# Learned estimates of DFT results for materials that may not exist (not simulated directly)

crystal	space group	method	remark	result
Er5 Sb2	Cmcm	ML-DFT-r2SCAN	-	interband imaginary permittivity ε″ at 1.25 eV 19.7
fcc Rh (100)/Ruddlesden-Popper Ca₃Ti₂O₇ (100)	-	ML-r2SCAN+rVV10	-	interfacial dipole energy 3.04 eV
I16 K3 Rb1 Tl4	P1̄	ML-r2SCAN+rVV10	-	estimated energy gap including spin-orbit interaction 1.25 eV
glassy B₂₆N₇₀P₄	-	ML-DFT-r2SCAN	a learned potential made the glass	average coordination number Z 4.2
P2 Rb8 Se1	Immm	ML-r2SCAN+rVV10	-	hole DOS mass m_dh 4.2 m0
Ir3 Os1	Pm3̄m	ML-DFT-r2SCAN	-	equivalent Debye temperature for the first phonon frequency moment 270 K
LiAg2AsSe4	I-42m	ML-DFT-r2SCAN	-	cohesive energy (E_coh) 2.85 eV per atom
O1 Sc1 Se1	I4/mmm	ML-DFT-r2SCAN	-	energy of the next conduction band above the lowest one 1.29 eV
Ba1 Sb2 Zn2	P3̄m1	ML-r2SCAN+rVV10	-	opaque-surface solar absorptance α_sol 58.7 %
C1 Nb2 O7(021) surface	Cm	ML-DFT-r2SCAN	-	energy of occupied surface states above the valence band maximum 0.96 eV
Al2 Ba1 Ni3	P4/mmm	ML-DFT-r2SCAN	-	electrical resistivity times electron MFP 13.3 ×10⁻¹⁶ Ω m²
Mn1 Na2 O7 P2	P1̄	ML-r2SCAN+U	-	mean-field ordering temperature 10.6 K
cubic BaSnO₃ (110) with a trigonal CaMg₂As₂ (101̄1) overlayer, fit 2	-	ML-r2SCAN+rVV10 with HSE06 band edges	-	conduction band step from BaSnO₃ to CaMg₂As₂ 2.25 eV
Mo1 Pt1 Sn2 Sr2 Te2	R3̄m	ML-DFT-r2SCAN	-	minimum plasma frequency 0.74 eV
Li4NiWO6	C2	ML-r2SCAN+U shifted to the HSE06 gap	-	long-wavelength birefringence 0.075
Sr2Os2O7	Fd-3m	ML-DFT-r2SCAN	-	P(E_F) -3 %